lanthanum tantalum nickel boride (La6Ta4Ni20B9) (I-4m2) | ML-DFT (r2SCAN) | bulk modulus 157 GPa